Learned estimates of DFT results for possibly hypothetical materials (not calculations).

Calculations on the Sc2Mg7 (10-11) surface (No. 166) with ML-r²SCAN yield a work function φ of 3.62 eV.
Calculations on the Co9Si4B2 (110) surface (No. 121) with ML-r²SCAN yield a work function φ of 4.90 eV.
Calculations on the Sc3W (101) surface (No. 51) with ML-r²SCAN yield a work function φ of 3.09 eV.
Calculations on the (011) surface of Nb2Co3P5Rh5 (Immm) with ML-r²SCAN yield a work function φ of 4.64 eV.
Calculations on the Ho2WHfRe6Ir2 (11-20) surface (No. 156) with ML-r²SCAN yield a work function φ of 4.17 eV.
Calculations on the Sc6Co3SiGe6 (0001) surface (No. 148) with ML-r²SCAN yield a work function φ of 3.93 eV.
With ML-r2SCAN+rVV10, we obtain for the MnTa7 (01-15) surface (No. 166) a work function φ of 4.25 eV.
Calculations on the ZrGa (111) surface (No. 225) with ML-r²SCAN yield a work function φ of 3.86 eV.
With ML-r²SCAN, we obtain for the Tm2PbTe (0001) surface (No. 166) a work function φ of 4.49 eV.
With ML-r²SCAN, we obtain for the (01-15) surface of Ga3CrTe6 (R-3m) a work function φ of 5.10 eV.
Calculations on the NaTa3Sn3 (10-10) surface (No. 176) with ML-r2SCAN+rVV10 yield a work function φ of 3.77 eV.
Calculations on the NbGe (110) surface (No. 198) with ML-PBEsol yield a work function φ of 4.69 eV.
With ML-r²SCAN, we obtain for the Mo4Ni (231) surface (No. 87) a work function φ of 4.27 eV.
Calculations on the SrCa12Ir3Au2 (110) surface (No. 225) with ML-r2SCAN+rVV10 yield a work function φ of 2.80 eV.
With ML-r²SCAN, we obtain for the Rb3Si7 (111) surface (No. 65) a work function φ of 2.57 eV.
Calculations on the BeAl2Sn2N4 (010) surface (No. 11) with ML-r²SCAN yield a work function φ of 4.26 eV.
Calculations on the Sc6GeSb2C2S4 (112) surface (No. 12) with ML-r2SCAN+D4 yield a work function φ of 4.25 eV.
Calculations on the Lu3GaN (210) surface (No. 221) with ML-r²SCAN yield a work function φ of 3.33 eV.
Calculations on the NiZrTiN3 (010) surface (No. 63) with ML-PBEsol yield a work function φ of 4.55 eV.
Calculations on the (001) surface of Sr3In4Zr2As6 (C2/c) with ML-r²SCAN yield a work function φ of 3.94 eV.
Calculations on the (10-10) surface of Ta2C (P-3m1) with ML-r2SCAN+rVV10 yield a work function φ of 4.14 eV.
With ML-r²SCAN, we obtain for the (10-1) surface of MgHf3N4 (C2/m) a work function φ of 1.91 eV.
With ML-r²SCAN, we obtain for the Mn2Fe5La (100) surface (No. 139) a work function φ of 3.34 eV.
With ML-r2SCAN+rVV10, we obtain for the Ba6RhN (40-1) surface (No. 12) a work function φ of 2.39 eV.